Machine-learning estimates, not calculations

Within ML-estimated r2SCAN, Bi_int in charge state +1 in Si3N4 (β-phase) is found to have a long-range migration barrier of 0.12 eV.